Estimated by a model fitted to DFT

L12 ThRh3(110)/rhombohedral SrZrN2(10-14) interface; ML-r²SCAN+rVV10 (remark: this method failed a lab check: work of separation); work of interfacial separation 2.2 J/m^2
tetragonal Sr2Nb5O9(001)/NaCl-type NaI(100) interface; ML-r²SCAN+rVV10 (remark: this method failed a lab check: work of separation); work of interfacial separation 0.6 J/m^2
Fe2P-type Pd2Si(11-21)/hexagonal Ta2GaC(0001) interface; ML-r²SCAN+rVV10; work of interfacial separation 4.3 J/m^2
cubic LaPb3(100)/tetragonal CaHCl(001) interface; ML-r²SCAN+rVV10 (remark: this method failed a lab check: work of separation); work of interfacial separation 0.2 J/m^2
413 MAX phase AlTi4N3(0001)/tetragonal FePd(101) interface; ML-r²SCAN+rVV10; work of interfacial separation 4.6 J/m^2
P4/mmm NbRu(101) on P42/nmc HfO2(100); ML-r²SCAN+rVV10 (remark: this method failed a lab check: work of separation); work of interfacial separation 2.3 J/m^2
cubic Co2MnSi(110)/orthorhombic OsAs2(010) interface; ML-r²SCAN+rVV10 (remark: this method failed a lab check: work of separation); work of interfacial separation 2.7 J/m^2
interface between Pb(111) and Ti2N(101); ML-r²SCAN+rVV10 (remark: this method has passed no lab check, and failed one on pairs that react); work of separation (WoS) 2 J/m^2